All results below come from a machine-learned surrogate that estimates what the named method would give; none is a calculation or measurement. Some random noise has been added.

[ML-estimated HSE06] The neutral binding energy (referenced to the two isolated neutral defects, positive if pairing is favoured) for an interstitial O atom with one Se atom in place of a host N atom as its nearest neighbour in BN (P63/mmc) is about 5.39 eV.
Based on ML-estimated HSE06, the binding energy (separated minus paired, all defects neutral) for In occupying one Ge site as a nearest neighbour of Ti substituting for Ge in GeO2 (P3121) is estimated at about 0.61 eV.
For the nearest-neighbour configuration of the C_S substitutional defect and an adsorbed Pd atom in monolayer MoS2, we find the ML-estimated HSE06 neutral-pair binding energy to be 2.8 eV.
If ML-estimated HSE06 is used for Ag substituting for W next to the Fe interstitial in bulk 2H-WSe2 (remark: all defects neutral), the resulting defect-pair binding energy is 2.8 eV.
